Values estimated by a neural network for real and hypothetical materials:

Calculations on a (010)-oriented surface of orthorhombic Sc<sub>2</sub>PtS<sub>6</sub> (P2<sub>1</sub>2<sub>1</sub>2<sub>1</sub>) (from the bulk band edges) with ML-HSE06 hybrid DFT yield an ionization energy of 6.72 eV.
Calculations on a neutral Se-site vacancy in monoclinic Ag<sub>2</sub>CdSnTe<sub>3</sub>Se (Cm) (Se-rich growth conditions) with ML-r²SCAN+rVV10 yield an energy of formation of 1.84 eV.
Calculations on amorphous silicon strontium oxide (Sr/(Si+Sr) = 0.43) with ML-r2SCAN meta-GGA (remark: a learned potential made the glass) yield an energy of formation of -3.12 eV per atom.
With ML-r²SCAN+rVV10, we obtain for the Ru(0001)–zircon-type ScPO<sub>4</sub>(100) interface (remark: this method failed a lab check) an interfacial cleavage energy of 0.92 J/m^2.
With ML-r²SCAN+rVV10 with HSE06 band edges, we obtain for Gd substituting for Zn in trigonal MgZnSe<sub>2</sub> (P3m1) (remark: further charges may be stable; 4f levels left out) a (+/0) thermodynamic transition level above the valence band edge of 2.75 eV.
Calculations on bilayer MoMnTeO<sub>6</sub> with ML-r²SCAN+rVV10 (remark: this method failed a lab check) yield a reversible work of separation per unit interface area of 0.541 J/m^2.
Calculations on amorphous As–Se–S (7 at.% As, 87 at.% Se and 6 at.% S) with ML-HSE06 hybrid DFT (remark: a learned potential made the glass) yield an estimated energy gap excluding band tails of 2.24 eV.
Calculations on monoclinic In<sub>3</sub>Fe<sub>6</sub>Cu<sub>2</sub>AuO<sub>12</sub> (C2) with ML-r2SCAN meta-GGA yield a Tr(κ<sub>L</sub>)/3 of the isotopically pure material at 300 K (BTE, r2SCAN functional) of 7.8 W/m-K.